Machine-learning estimates, not calculations

Formula & Functional & Remark & Work of separation [J m⁻²] \\
\hline
hexagonal Hf(0001) on hexagonal ZnO(0001)B & ML-predicted r2SCAN+rVV10 & this method failed a lab check: work of separation & 4.7 \\
A15 Nb3Te(100) on tetragonal Ba2SnO4(001) & ML-predicted r2SCAN+rVV10 & this method failed a lab check: work of separation & 1.37 \\
tetragonal AgYTe2(101) on olivine-type BeAl2O4(100) & ML-predicted r2SCAN+rVV10 & - & 1.06 \\
P213 RuSi(110) on Cmce P(010) & ML-predicted r2SCAN+rVV10 & - & 1.3 \\
orthorhombic BaAg2(011) on B1 LuN(100) & ML-predicted r2SCAN+rVV10 & this method failed a lab check: work of separation & 0.65 \\
MAX-phase Ti2GaN(0001) on orthorhombic LaYO3(110) & ML-predicted r2SCAN+rVV10 & this method failed a lab check: work of separation & 2.47 \\
tetragonal Mo5Ge3(100) on FeB-type ZrGe(001) & ML-predicted r2SCAN+rVV10 & - & 2.21 \\
hexagonal TiB2(10-11) on hexagonal BaAgSb(11-20) & ML-predicted r2SCAN+rVV10 & this method failed a lab check: work of separation & 1.59 \\
cubic ZrRu(100) on hexagonal WC(10-10) & ML-predicted r2SCAN+rVV10 & - & 5.2 \\
P63/mmc Ru(0001) on P4/nmm TaMoN(001) & ML-predicted r2SCAN+rVV10 & - & 2.74 \\
BeAl2O4(100) with a Pt(111) overlayer & ML-predicted r2SCAN+rVV10 & this method failed a lab check: a work of adhesion's change between two substrates & 1.54 \\
tetragonal TaAs(103) on orthorhombic Ag2BaSnS4(010) & ML-predicted r2SCAN+rVV10 & this method failed a lab check: work of separation & 0.79 \\
cubic TiCoSb(110) on TiO2(110) (P42/mnm) & ML-predicted r2SCAN+rVV10 & - & 1.22 \\
cubic HoTl(110) on cubic ScAuSn(110) & ML-predicted r2SCAN+rVV10 & this method failed a lab check: work of separation & 2.21 \\
hexagonal NbB2(0001) on orthorhombic Bi2GeO5(100) & ML-predicted r2SCAN+rVV10 & this method failed a lab check: work of separation & 3.75 \\
TiSi2(010) (Cmcm) on tetragonal Nb4N5(001) & ML-predicted r2SCAN+rVV10 & - & 2.79 \\
cubic YPt3(111) on hexagonal Nb5N6(0001) & ML-predicted r2SCAN+rVV10 & - & 2.71 \\
hexagonal TaS2(0001) on cubic CaO(100) & ML-predicted r2SCAN+rVV10 & this method failed a lab check: work of separation & 0.57 \\
P4/nmm ZrS(001) on P4/nmm BiOF(001) & ML-predicted r2SCAN+rVV10 & this method failed a lab check: work of separation & 1.1 \\
C54-type TiSi2(010) with an Au(001) overlayer & ML-predicted r2SCAN+rVV10 & this method has passed no lab check, and failed one on pairs that react & 2.67 \\
Cu3Au-type HfIr3(111) on MgCu2-type NdPt2(111) & ML-predicted r2SCAN+rVV10 & - & 4.14 \\
P63/mmc Tl(10-11) on P63/mmc Hf(0001) & ML-predicted r2SCAN+rVV10 & - & 2.19 \\
trigonal NiTe2(0001) on monoclinic NbSb2(001) & ML-predicted r2SCAN+rVV10 & - & 1.83 \\
R-3c Al2O3(01-12) on C2/m MgV2O6(001) & ML-predicted r2SCAN+rVV10 & - & 1.7 \\